Estimated by a model fitted to DFT

Sn(110) on top of LaMg3(111)
functional: ML-r2SCAN+rVV10
work of separation: 2.19 J/m²

TiB2(10-12) on top of MnPt(001)
functional: ML-r2SCAN+rVV10
work of separation: 4.36 J/m²

HfRu(100) on top of AgCu2PS4(110)
functional: ML-r2SCAN+rVV10
remark: this method failed a lab check: work of separation
work of separation: 2.86 J/m²

Os(0001) on top of AuSn4(010)
functional: ML-r2SCAN+rVV10
work of separation: 2.73 J/m²

P63/mmc Cd(10-10) on P63/m Nb3Te4(10-10)
functional: ML-r2SCAN+rVV10
work of separation: 1.05 J/m²

I4/mcm Ta2B(001) on Pm-3m ScPd3(110)
functional: ML-r2SCAN+rVV10
work of separation: 4.44 J/m²

Pmmn Cu3Sn(001) on P213 CoSi(100)
functional: ML-r2SCAN+rVV10
work of separation: 2.4 J/m²

Pd2Si(11-21) on top of monoclinic MoO2(100)
functional: ML-r2SCAN+rVV10
work of separation: 1.77 J/m²

interface between Bi(0001) and fluorite-structured CaF2(110)
functional: ML-r2SCAN+rVV10
remark: this method failed a lab check: a work of adhesion's change between two substrates
work of separation: 0.24 J/m²

BaNbO3(100) on top of InP(110)
functional: ML-r2SCAN+rVV10
remark: this method failed a lab check: work of separation
work of separation: 0.98 J/m²

P63/mmc AuSn(0001) on Pm-3m YMg(100)
functional: ML-r2SCAN+rVV10
work of separation: 3.52 J/m²

P42/mnm V8N(110) on P4/mmm TiAlN2(110) [rock salt (100)]
functional: ML-r2SCAN+rVV10
work of separation: 3.88 J/m²

TiW(111) [bcc (111)] on top of W2B(001)
functional: ML-r2SCAN+rVV10
work of separation: 5.66 J/m²

ZrTe(10-11) on top of Si(111)
functional: ML-r2SCAN+rVV10
remark: this method failed a lab check: work of separation
work of separation: 2.57 J/m²

Fddd Ag2SO4(011) on Pm-3m KMgF3(100)
functional: ML-r2SCAN+rVV10
work of separation: 0.7 J/m²

NdHg(110) on top of ZrRh3(111)
functional: ML-r2SCAN+rVV10
work of separation: 3.08 J/m²

P63/mcm Hf5Ge3(10-10) on P63/mmc V2GaC(0001)
functional: ML-r2SCAN+rVV10
work of separation: 4.64 J/m²

Im-3m W(110) on F-43m ScNiSb(110)
functional: ML-r2SCAN+rVV10
remark: this method failed a lab check: work of separation
work of separation: 3.75 J/m²

Pnnm InS(010) on F-43m AlSb(111)B
functional: ML-r2SCAN+rVV10
work of separation: 0.78 J/m²

R-3m PtCoO2(01-12) on Pmn21 Ag3PS4(010)
functional: ML-r2SCAN+rVV10
remark: this method failed a lab check: work of separation
work of separation: 0.87 J/m²

TiRu(110) on top of CsAgO(110)
functional: ML-r2SCAN+rVV10
remark: this method failed a lab check: work of separation
work of separation: 1.36 J/m²

MnGa(001) on top of LaCuOSe(101)
functional: ML-r2SCAN+rVV10
remark: this method failed a lab check: work of separation
work of separation: 1.75 J/m²

interface between Sn(100) and Ru-terminated caesium chloride-structured RuSi(111)
functional: ML-r2SCAN+rVV10
remark: this method has passed no lab check, and failed one on pairs that react
work of separation: 2.59 J/m²

VRh3(110) on top of cubic CuI(110)
functional: ML-r2SCAN+rVV10
remark: this method failed a lab check: work of separation
work of separation: 1.78 J/m²